Approximate values from a learned model for possibly hypothetical materials (not first-principles results):

Task: estimate the ML-r2SCAN result for RbNa3SeO5 (C2/m).
Answer: energy separation between the two highest valence bands 0.020 eV

Task: estimate the ML-r2SCAN result for V2Pt3Se8 (Pbam).
Answer: energy separation between the two highest valence bands 0.004 eV

Q: What does ML-r2SCAN+rVV10 give for Fr2TaTe4Tl (I-42m)?
A: The energy separation between the two highest valence bands is 0.056 eV.

Task: estimate the ML-r2SCAN+rVV10 result for BeCsS3Y (Cmcm).
Answer: energy separation between the two highest valence bands 0.005 eV

Q: What does ML-r2SCAN+rVV10 give for C12H21N2NaS (P-1)?
A: The energy separation between the two highest valence bands is 0.061 eV.

Q: What does ML-r2SCAN+rVV10 give for Cs3K2F5 (C2/m)?
A: The energy separation between the two highest valence bands is 0.002 eV.

Task: estimate the ML-r2SCAN+rVV10 result for AgBaLaSTe2 (Cmcm).
Answer: energy separation between the two highest valence bands 0.008 eV

Q: What does ML-r2SCAN give for AlF6LiSi (P312)?
A: The energy separation between the two highest valence bands is 2.389 eV.

Q: What does ML-r2SCAN give for Li2O7P2Sr (C2/c)?
A: The energy separation between the two highest valence bands is 0.002 eV.

Q: What does ML-r2SCAN give for nickel stannate (R3c)?
A: The energy separation between the two highest valence bands is 0.005 eV.

Task: estimate the ML-r2SCAN+rVV10 result for BaGa2As2 (P2/m).
Answer: energy separation between the two highest valence bands 0.332 eV

Q: What does ML-r2SCAN+rVV10 give for As3Cs2 (P2_1/c)?
A: The energy separation between the two highest valence bands is 0.041 eV.

Q: What does ML-r2SCAN give for KLiGdF5 (P21/c)?
A: The energy separation between the two highest valence bands is 0.000 eV.

Q: What does ML-r2SCAN+rVV10 give for SrAlSbS4 (P21/m)?
A: The energy separation between the two highest valence bands is 0.033 eV.

Task: estimate the ML-r2SCAN+rVV10 result for CaH12O14Os6P2 (P-1).
Answer: energy separation between the two highest valence bands 0.019 eV

Task: estimate the ML-r2SCAN result for InKLuNbO6 (R3m).
Answer: energy separation between the two highest valence bands 0.015 eV